# Estimates from a network trained on simulations for materials that may not exist (not calculations)

ML-r2SCAN run on Gd4O10TiZr (012) surface (P-1) finished: ionization energy = 6.11 eV
ML-r2SCAN+rVV10 run on AsLa3S3 (11-20) surface (R3c) finished: ionization energy = 4.47 eV
ML-r2SCAN run on In2NiO4 (10-10) surface (P32) finished: ionization energy = 5.45 eV
ML-r2SCAN run on Ba2BeO7Si2 (2-10) surface (P1) finished: ionization energy = 5.67 eV
ML-r2SCAN run on Sr3Y4O9 (R32), (11-20) surface finished: ionization energy = 4.10 eV
ML-r2SCAN run on Y2Ge2O7 (yttrium pyrogermanate) (Fd-3m), (110)-oriented surface finished: ionization energy = 5.50 eV
ML-r2SCAN+rVV10 run on Tm7P3S6 (Pmmm), (111) surface (remark: 4f levels left out) finished: ionization energy = 4.81 eV
ML-r2SCAN+rVV10 run on Be8GeS16Si3 (102) surface (P21) finished: ionization energy = 6.29 eV
ML-r2SCAN run on HoLiMo2O8 (100) surface (P2/c) (remark: 4f levels left out) finished: ionization energy = 7.72 eV
ML-r2SCAN run on Y2S3 (yttrium sulfide) (P-4m2), (211)-oriented surface finished: ionization energy = 5.55 eV
ML-r2SCAN run on Ga2O5Zr (110) surface (Cmcm) finished: ionization energy = 7.02 eV
ML-r2SCAN run on C6H10CuN2O6S (100) surface (P-1) finished: ionization energy = 6.02 eV